* tetragonal Sr2CeF8 in I4/mmm, tetragonal: ML-DFT-r2SCAN hole mass (along c) 6.3 m_e
* SbPCl$_{2}$ in #63: ML-r²SCAN+rVV10 hole mass (along c) 0.48 m_e
* Ra3V2O8 in R-3m: ML-DFT-r2SCAN widest phonon gap 371 cm-1
* β-SiB$_{3}$ (100) with a cubic Ir (111) overlayer: ML-r²SCAN+rVV10 interface dipole 0.33 eV
* LiSc$_{4}$B$_{4}$O$_{2}$N in #164: ML-DFT-r2SCAN net moment 0.000 μB/atom
* Cd$_{0.0625}$Mg$_{0.9375}$S/In$_{0.9375}$Al$_{0.0625}$As interface grown on GaSb(001): ML-HSE06 with spin–orbit coupling estimated first layer's gap 3.16 eV
* Y$_{6}$Hf$_{3}$Ga$_{3}$Ge$_{7}$ in #131: ML-DFT-r2SCAN elastic constant (C66) 72.7 GPa
* Sc$_{2}$LuCrO$_{6}$ in #146: ML-r²SCAN+U and HSE06 largest longitudinal e 0.91 C/m²